{"formula": "a-SiO2/(Li,Ge)O_x/a-HfO2 (Li:Ge = 75:25 in the interlayer)", "xc": "ML-r2SCAN", "remark": "a learned potential made the glass; this method failed a lab check; the HfO2 is largely crystalline", "threshold-voltage change (ΔV_TH) [V]": -0.713}
{"formula": "a-SiO2/(Ga,Ca)O_x/a-HfO2 (Ga:Ca = 75:25 in the interlayer)", "xc": "ML-r2SCAN", "remark": "a learned potential made the glass; this method failed a lab check; the HfO2 is largely crystalline", "threshold-voltage change (ΔV_TH) [V]": -0.215}
{"formula": "a-SiO2/(Ga,Sn)O_x/a-HfO2 (Ga:Sn = 75:25 in the interlayer)", "xc": "ML-r2SCAN", "remark": "a learned potential made the glass; this method failed a lab check; the HfO2 is largely crystalline", "threshold-voltage change (ΔV_TH) [V]": 0.082}
{"formula": "a-SiO2/(Sm,Sc)O_x/a-HfO2 (Sm:Sc = 75:25 in the interlayer)", "xc": "ML-r2SCAN", "remark": "a learned potential made the glass; this method failed a lab check; the HfO2 is largely crystalline", "threshold-voltage change (ΔV_TH) [V]": -0.424}
{"formula": "a-SiO2/(Ra,C)O_x/a-HfO2 (Ra:C = 75:25 in the interlayer)", "xc": "ML-r2SCAN", "remark": "a learned potential made the glass; this method failed a lab check; the HfO2 is largely crystalline", "threshold-voltage change (ΔV_TH) [V]": -1.201}
{"formula": "a-SiO2/(Al,Y)O_x/a-HfO2 (Al:Y = 75:25 in the interlayer)", "xc": "ML-r2SCAN", "remark": "a learned potential made the glass; this method failed a lab check; the HfO2 is largely crystalline", "threshold-voltage change (ΔV_TH) [V]": -0.021}
{"formula": "a-SiO2/(Th,Ti)O_x/a-HfO2 (Th:Ti = 75:25 in the interlayer)", "xc": "ML-r2SCAN", "remark": "a learned potential made the glass; this method failed a lab check; the HfO2 is largely crystalline", "threshold-voltage change (ΔV_TH) [V]": -0.299}
{"formula": "a-SiO2/(B,Ca)O_x/a-HfO2 (B:Ca = 50:50 in the interlayer)", "xc": "ML-r2SCAN", "remark": "a learned potential made the glass; this method failed a lab check; the HfO2 is largely crystalline", "threshold-voltage change (ΔV_TH) [V]": -0.605}
{"formula": "a-SiO2/(Pa,Ga)O_x/a-HfO2 (Pa:Ga = 75:25 in the interlayer)", "xc": "ML-r2SCAN", "remark": "a learned potential made the glass; this method failed a lab check; the HfO2 is largely crystalline", "threshold-voltage change (ΔV_TH) [V]": -0.133}
{"formula": "a-SiO2/(Ag,Ba)O_x/a-HfO2 (Ag:Ba = 50:50 in the interlayer)", "xc": "ML-r2SCAN", "remark": "a learned potential made the glass; this method failed a lab check; the HfO2 is largely crystalline", "threshold-voltage change (ΔV_TH) [V]": -1.222}
{"formula": "a-SiO2/(Th,Ba)O_x/a-HfO2 (Th:Ba = 75:25 in the interlayer)", "xc": "ML-r2SCAN", "remark": "a learned potential made the glass; this method failed a lab check; the HfO2 is largely crystalline", "threshold-voltage change (ΔV_TH) [V]": -0.715}
{"formula": "a-SiO2/(Zr,Te)O_x/a-HfO2 (Zr:Te = 75:25 in the interlayer)", "xc": "ML-r2SCAN", "remark": "a learned potential made the glass; this method failed a lab check; the HfO2 is largely crystalline", "threshold-voltage change (ΔV_TH) [V]": -0.308}
{"formula": "a-SiO2/(Ga,Rb)O_x/a-HfO2 (Ga:Rb = 75:25 in the interlayer)", "xc": "ML-r2SCAN", "remark": "a learned potential made the glass; this method failed a lab check; the HfO2 is largely crystalline", "threshold-voltage change (ΔV_TH) [V]": -0.564}
{"formula": "a-SiO2/(Yb,Tc)O_x/a-HfO2 (Yb:Tc = 75:25 in the interlayer)", "xc": "ML-r2SCAN", "remark": "a learned potential made the glass; this method failed a lab check; the HfO2 is largely crystalline", "threshold-voltage change (ΔV_TH) [V]": -0.206}
{"formula": "a-SiO2/(Ga,V)O_x/a-HfO2 (Ga:V = 50:50 in the interlayer)", "xc": "ML-r2SCAN", "remark": "a learned potential made the glass; this method failed a lab check; the HfO2 is largely crystalline", "threshold-voltage change (ΔV_TH) [V]": -0.018}
{"formula": "a-SiO2/(Y,Na)O_x/a-HfO2 (Y:Na = 75:25 in the interlayer)", "xc": "ML-r2SCAN", "remark": "a learned potential made the glass; this method failed a lab check; the HfO2 is largely crystalline", "threshold-voltage change (ΔV_TH) [V]": -0.820}
{"formula": "amorphous SiO2/HfO2 with an oxide layer of 75% La and 25% Ti", "xc": "ML-r2SCAN", "remark": "a learned potential made the glass; this method failed a lab check; the HfO2 is largely crystalline", "threshold-voltage change (ΔV_TH) [V]": -0.496}
{"formula": "amorphous SiO2/HfO2 with an oxide layer of 75% Ba and 25% Tb", "xc": "ML-r2SCAN", "remark": "a learned potential made the glass; this method failed a lab check; the HfO2 is largely crystalline", "threshold-voltage change (ΔV_TH) [V]": -1.164}
{"formula": "amorphous SiO2/HfO2 with an oxide layer of 50% B and 50% Mg, at 10.9×10¹⁴ cations/cm²", "xc": "ML-r2SCAN", "remark": "a learned potential made the glass; this method failed a lab check; the HfO2 is largely crystalline", "threshold-voltage change (ΔV_TH) [V]": -0.281}
{"formula": "a-SiO2/(Th,Rb)O_x/a-HfO2 (Th:Rb = 75:25 in the interlayer)", "xc": "ML-r2SCAN", "remark": "a learned potential made the glass; this method failed a lab check; the HfO2 is largely crystalline", "threshold-voltage change (ΔV_TH) [V]": -0.840}
{"formula": "a-SiO2/(Ti,Lu)O_x/a-HfO2 (Ti:Lu = 75:25 in the interlayer)", "xc": "ML-r2SCAN", "remark": "a learned potential made the glass; this method failed a lab check; the HfO2 is largely crystalline", "threshold-voltage change (ΔV_TH) [V]": -0.063}
{"formula": "a-SiO2/(Mo,Sc)O_x/a-HfO2 (Mo:Sc = 50:50 in the interlayer)", "xc": "ML-r2SCAN", "remark": "a learned potential made the glass; this method failed a lab check; the HfO2 is largely crystalline", "threshold-voltage change (ΔV_TH) [V]": -0.162}
{"formula": "a-SiO2/(Pb,Eu)O_x/a-HfO2 (Pb:Eu = 75:25 in the interlayer)", "xc": "ML-r2SCAN", "remark": "a learned potential made the glass; this method failed a lab check; the HfO2 is largely crystalline", "threshold-voltage change (ΔV_TH) [V]": -0.800}
{"formula": "a-SiO2/(Ac,Mo)O_x/a-HfO2 (Ac:Mo = 75:25 in the interlayer)", "xc": "ML-r2SCAN", "remark": "a learned potential made the glass; this method failed a lab check; the HfO2 is largely crystalline", "threshold-voltage change (ΔV_TH) [V]": -0.528}